Estimated by a model fitted to DFT

Task: estimate the ML-predicted r2SCAN+rVV10 result for hexagonal NbN(101̄1) on a cubic PbTe(110) substrate (remark: this method failed a lab check: work of separation).
Answer: work of separation 1.78 J/m²

Task: estimate the ML-predicted r2SCAN+rVV10 result for cubic MgRh₂O₄(110) on an orthorhombic LaYO₃(100) substrate.
Answer: work of separation 2.67 J/m²

Q: What does ML-predicted r2SCAN+rVV10 give for half-Heusler VFeSb(110) on a rhombohedral CuGaO₂(011̄2) substrate?
A: The work of separation is 1.29 J/m².

Task: estimate the ML-predicted r2SCAN+rVV10 result for L12 VRh₃(100) on an orthorhombic K₂Se₃(010) substrate (remark: this method failed a lab check: work of separation).
Answer: work of separation 2.93 J/m²

Q: What does ML-predicted r2SCAN+rVV10 give for cubic Ir(100) on a trigonal SnSe₂(0001) substrate (remark: this method failed a lab check: work of separation)?
A: The work of separation is 2.81 J/m².

Task: estimate the ML-predicted r2SCAN+rVV10 result for rhombohedral Bi₄Se₃(0001) on a tetragonal Pd₄S(100) substrate.
Answer: work of separation 1.7 J/m²

Q: What does ML-predicted r2SCAN+rVV10 give for orthorhombic LaRh(001) on a hexagonal NiSb(101̄1) substrate?
A: The work of separation is 2.41 J/m².

Q: What does ML-predicted r2SCAN+rVV10 give for TiAl(101)/CaMoO₄(001) (remark: this method failed a lab check: a work of adhesion's change between two substrates)?
A: The work of separation is 2.02 J/m².

Task: estimate the ML-predicted r2SCAN+rVV10 result for cubic LuS(100) on a cubic YPt₃(100) substrate.
Answer: work of separation 3.53 J/m²

Task: estimate the ML-predicted r2SCAN+rVV10 result for hexagonal Mg(101̄1) on a trigonal CaMg₂Sb₂(101̄1) substrate (remark: this method failed a lab check: work of separation).
Answer: work of separation 0.66 J/m²

Task: estimate the ML-predicted r2SCAN+rVV10 result for Ag(001)/LaScO₃(100) (remark: this method failed a lab check: a work of adhesion's change between two substrates).
Answer: work of separation 0.93 J/m²

Q: What does ML-predicted r2SCAN+rVV10 give for cubic RuAl(110) on a trigonal Hf₂N₂S(011̄1) substrate (remark: this method failed a lab check: work of separation)?
A: The work of separation is 2.19 J/m².